Machine-learning estimates, not calculations

## Si, nickel at an interstitial site next to chromium at an interstitial site
ML-estimated HSE06 results
remark: shallow levels aren't counted
transition level ε(+1/0) measured from the VBM: 1.06 eV

## ZrSiO₄ [I4₁/amd], diffusion of interstitial bromine, zircon-type, singly positive
surrogate r2SCAN results
migration barrier: 0.31 eV

## cubic Sc₂O₃, tungsten incorporated on the scandium sublattice next to tin incorporated on the scandium sublattice
ML-HSE06 results
remark: shallow levels aren't counted
transition level ε(+3/+2) measured from the VBM: 2.82 eV

## o-HfO₂ [Pca2₁], hafnium monovacancy next to aluminum incorporated on the hafnium sublattice
surrogate HSE06 results
complex binding energy (energy cost of separating the pair) for (Al_{Hf}–V_{Hf})⁻³ formed from Al_{Hf}⁻¹ + V_{Hf}⁻²: 0.48 eV

## alpha-Al₂O₃, lanthanum incorporated on the aluminum sublattice next to cadmium incorporated on the aluminum sublattice
ML-predicted HSE06 results
remark: shallow levels aren't counted
transition level ε(0/−1) measured from the VBM: 1.54 eV

## wurtzite AlN [P63mc], Sn on Al's site next to a vacancy of N
estimated HSE06 results
remark: shallow levels aren't counted
transition level ε(+2/+1) measured from the VBM: 2.93 eV

## ZrO₂ [P4₂/nmc], diffusion of interstitial carbon, tetragonal, net charge +4
ML-predicted r2SCAN results
migration barrier: 1.54 eV

## LaAlO3 [R-3c], Pd migration by the interstitial mechanism, rhombohedral, charge 0
ML-estimated r2SCAN results
migration barrier: 1.29 eV

## bixbyite In₂O₃, phosphorus incorporated on the oxygen sublattice next to potassium incorporated on the indium sublattice
surrogate HSE06 results
complex binding energy (energy cost of separating the pair) for neutral defects: 4.32 eV

## zinc-blende BN, fluorine incorporated on the nitrogen sublattice next to carbon incorporated on the nitrogen sublattice
ML-predicted HSE06 results
complex binding energy (energy cost of separating the pair) for (C_{N}–F_{N})⁻¹ formed from C_{N}⁻¹ + F_{N}⁰: 0.51 eV

## diamond (C), cobalt at an interstitial site next to a substitutional yttrium atom
surrogate HSE06 results
complex binding energy (energy cost of separating the pair) for (Y_{C}–Coᵢ)⁰ formed from Y_{C}⁻¹ + Coᵢ⁺¹: 2.4 eV

## HfZrO4 [Pc], vacancy of O next to interstitial Mn, an ordered alloy
ML-HSE06 results
remark: shallow levels aren't counted
transition level ε(+1/0) measured from the VBM: 3.96 eV